Estimates, from a fitted model

For each compound: ML-estimated electron effective mass [free electron masses]; ML-estimated Vickers hardness [GPa]; ML-estimated formation enthalpy [eV/atom]; ML-estimated Debye temperature Θ_D [K]
Cd1 Na4 P2 = 0.283, 1.90, -0.44, 272
MgSnP2 = 0.171, 4.84, -0.42, 346
Ag0.03IK0.97 = 0.371, 0.098, -1.66, 129
H9 O12 Y5 = 0.66, 4.19, -2.47, 486
Mg6 N6 W1 = 1.14, 9.5, -0.96, 578
As2 N2 Si3 = 0.56, 11.2, -0.53, 456